According to ML-DFT-r2SCAN, MoIr₂Ge₃ [Pmc2₁] has a plasma frequency of 3.27 eV.

At the ML-DFT-r2SCAN level, a neutral Va_Ti center in Hf₈TiNb₂O₂₃ [P3m1] (under titanium-rich conditions) shows a defect formation energy of 14.39 eV.

At the ML-DFT-r2SCAN level, Nb₃Sb deposited on CdS(0001̄) shows an interface energy of 0.22 J/m².

At the ML-r2SCAN with HSE06 band edges level, ErH₂ deposited on Si(100) (remark: this method failed a lab check; 4f levels left out) shows an electron barrier of 0.07 eV.